Machine-learning estimates, not calculations

According to ML-estimated r2SCAN+rVV10, Im-3m W(111) on Fm-3m AgCl(110) (remark: this method failed a lab check: work of separation) has an ideal work of separation of 2.23 J m⁻².

At the ML-estimated r2SCAN+rVV10 level, Ti8Se3(001)/aluminum(100) shows an ideal work of separation of 2.62 J m⁻².

According to ML-estimated r2SCAN+rVV10, Ir3Ge7(100)/palladium(100) has an ideal work of separation of 3.72 J m⁻².

At the ML-estimated r2SCAN+rVV10 level, CaCd2P2(0001)/SrMg2Bi2(0001) shows an ideal work of separation of 0.99 J m⁻².

According to ML-estimated r2SCAN+rVV10, molybdenum mononitride (11-20)/ZnPtF6(01-12) (remark: this method failed a lab check: work of separation) has an ideal work of separation of 2.92 J m⁻².

At the ML-estimated r2SCAN+rVV10 level, SrTl(110)/gold(110) shows an ideal work of separation of 2.46 J m⁻².

At the ML-estimated r2SCAN+rVV10 level, dinickel silicide (100)/niobium ditelluride (10-1) shows an ideal work of separation of 1.68 J m⁻².

At the ML-estimated r2SCAN+rVV10 level, zirconium ditelluride (0001)/rubidium oxide (111) (remark: this method failed a lab check: work of separation) shows an ideal work of separation of 0.46 J m⁻².

At the ML-estimated r2SCAN+rVV10 level, zinc chromite (100)/zinc indium selenide (100) shows an ideal work of separation of 0.94 J m⁻².

At the ML-estimated r2SCAN+rVV10 level, CuPN2(100)/barium tritelluride (100) shows an ideal work of separation of 1.11 J m⁻².

At the ML-estimated r2SCAN+rVV10 level, yttrium antimonide (100)/zirconium trisulfide (001) (remark: this method failed a lab check: work of separation) shows an ideal work of separation of 0.38 J m⁻².

According to ML-estimated r2SCAN+rVV10, Sb2Te(0001)/KSmS2(0001) (remark: this method failed a lab check: work of separation) has an ideal work of separation of 0.21 J m⁻².

At the ML-estimated r2SCAN+rVV10 level, lithium(100)/Hf3Al3C5(0001) shows an ideal work of separation of 1.67 J m⁻².

At the ML-estimated r2SCAN+rVV10 level, Cmc21 MoP2(010) on I4/mcm Fe2B(101) shows an ideal work of separation of 3.03 J m⁻².

At the ML-estimated r2SCAN+rVV10 level, titanium(0001)/copper indium oxide (01-12) (remark: this method failed a lab check: work of separation) shows an ideal work of separation of 3.87 J m⁻².

At the ML-estimated r2SCAN+rVV10 level, Pnma Sb2S3(100) on Fm-3m LiBr(100) shows an ideal work of separation of 0.23 J m⁻².

According to ML-estimated r2SCAN+rVV10, cobalt aluminide (110)/AlInN2(100) [wurtzite (11-20)] (remark: this method failed a lab check: work of separation) has an ideal work of separation of 2.2 J m⁻².

According to ML-estimated r2SCAN+rVV10, indium monotelluride (100)/hafnium(10-10) has an ideal work of separation of 2.26 J m⁻².

According to ML-estimated r2SCAN+rVV10, Cu6Sn5(001)/NbIr3(100) has an ideal work of separation of 3.92 J m⁻².

At the ML-estimated r2SCAN+rVV10 level, vanadium aluminum carbide (0001)/lead sulfide (100) (remark: this method failed a lab check: work of separation) shows an ideal work of separation of 3.18 J m⁻².

According to ML-estimated r2SCAN+rVV10, LaCuO3(10-14)/tantalum(110) has an ideal work of separation of 5.89 J m⁻².

At the ML-estimated r2SCAN+rVV10 level, zirconium disilicide (021)/tantalum(100) shows an ideal work of separation of 4.08 J m⁻².

According to ML-estimated r2SCAN+rVV10, Pmmn Cu3Al(001) on P6222 TaGe2(0001) has an ideal work of separation of 3.11 J m⁻².

At the ML-estimated r2SCAN+rVV10 level, MnIr(110)/CaMg2As2(0001) (remark: this method failed a lab check: work of separation) shows an ideal work of separation of 1.96 J m⁻².